formula; symmetry; system; method; remark; result
GaN3Sr4; No. 25; -; ML-r²SCAN; -; rms Fermi velocity 2.89 ×10⁵ m/s
Ag2AlSr2; No. 12; -; ML-r²SCAN; -; elastic constant (C66) 15.8 GPa
CdGeP2 (cadmium germanium phosphide); No. 122; native Ge interstitial, in the growth regime where the defect forms most readily; ML-r2SCAN with HSE06 band edges; further charges may be stable; formation energy with Fermi level at valence band top (charge +1) 2.74 eV
ScGe/AlGaAs2(001) interface; -; -; ML-r2SCAN with HSE06 band edges; this method failed a lab check; hole barrier 1.10 eV
double perovskite Ba2NbO6Tm; -; Mg on the Tm site, in the growth regime where the defect forms most readily; ML-r2SCAN with HSE06 band edges; further charges may be stable; formation energy with Fermi level at valence band top (charge 0) 0.98 eV
Br6InScSn; No. 149; -; ML-r2SCAN+rVV10 shifted to the HSE06 gap; -; refractive index at 589 nm 2.27
Ba3O9PdWZn; No. 186; -; ML-r²SCAN; -; highest polar longitudinal frequency 767 cm-1
GaInSr; No. 62; -; ML-r²SCAN; -; states at Fermi level 0.227 per eV per atom